LiNb8O10 (1 0 1) surface in I4_1/amd, #141 by ML-r2SCAN meta-GGA -> electron work function 3.41 eV